Properties predicted by machine learning for materials that may not exist (not simulated directly):

When a-W20Ge34Te46 is calculated with ML-r²SCAN+rVV10 (remark: a learned potential made the glass), the Young's modulus is 39 GPa. We ran an ML model of a dielectric-dependent hybrid + SOC on the β-Al0.75In0.5Ga0.75O3–β-Ga2O3 heterointerface on a (−201) β-Al0.5In0.25Ga1.25O3 substrate (remark: this method failed a lab check) and found that its valence band offset (first layer relative to the second layer) is 0.3 eV.